Machine-learning estimates, not calculations

Q: What does estimated HSE06 give for Co in an interstitial position neighboring Y incorporated on the Hf sublattice in monoclinic hafnium oxide [P2_1/c] (remark: shallow levels aren't counted)?
A: The ε(0/1-) − E_v is 4.3 eV.

Q: What does surrogate r2SCAN give for diffusion of Si-site I via Si vacancies in silicon carbide (SiC) [P6_3mc] (4H, 2- charge state)?
A: The migration barrier is 3.82 eV.